Surrogate-model predictions

Compound, Symmetry, Case, Method, Remark, Result
low quartz (SiO2), -, P replacing a Si atom next to interstitial Li, ML-HSE06, shallow levels aren't counted, E(+2/0) − E_VBM 4.31 eV
rutile GeO2, -, O_Ge-Se_O complex, ML-HSE06, shallow levels aren't counted, transition level above valence band (+2/+1) 1.18 eV
silicon, -, Cr_i-Si_i complex, ML-predicted HSE06, shallow levels aren't counted, transition level for +2/+1 relative to the VBM 0.07 eV
HfZrO4, Pc, "Mn_Zr substitution beside lanthanum replacing a zirconium atom, an ordered alloy", surrogate HSE06, shallow levels aren't counted, E(+1/0) − E_VBM 0.89 eV